Rough figures, taken from calculations and perturbed at random.

Question: For a substitutional Zn impurity at the Ga site neighboring a substitutional Zn impurity at the Ga site in CuAu-type In<sub>0.5</sub>Ga<sub>0.5</sub>As (alloy with ordered site occupancy), what is the binding energy E<sub>b</sub> for neutral defects (isolated defects minus complex) in approximate HSE? Answer: about 0.12 eV.
For the MgGeAs<sub>2</sub>(001)/TiS<sub>2</sub>(0001) interface, approximate r2SCAN+rVV10 with HSE06 band edges gives the VBM of MgGeAs<sub>2</sub> relative to TiS<sub>2</sub> as -1.0 eV.
The VBM of MoSe<sub>2</sub> relative to SnF<sub>3</sub> obtained with approximate r2SCAN+rVV10 with HSE06 band edges for P63/mmc MoSe2(0001) on Fm-3m SnF3(110) is about 3.01 eV.
In approximate r²SCAN, the segregation energy from bulk Si associated with interstitial Na at the Ge/Si(110) interface (2D concentration of 0.8×10¹⁴ atoms per cm²) is about -0.48 eV.
The predicted binding energy E<sub>b</sub> for neutral defects (isolated defects minus complex) for C on S's site next to P on S's site in 2H-MoS2 (P63/mmc), using approximate HSE, is about 0.8 eV.
